# ML estimates for known or invented materials (not first-principles results)

When the MgTiO3(0001) (ilmenite structure)/NiAl(110) interface is calculated with ML-r2SCAN+rVV10 (remark: this method failed a lab check), the work of separation is 0.93 J/m².
When amorphous Zn0.6Mg0.28Ge0.12O1.12 is calculated with ML-r2SCAN+rVV10 (remark: a learned potential made the glass), the density is 4.71 g/cm³.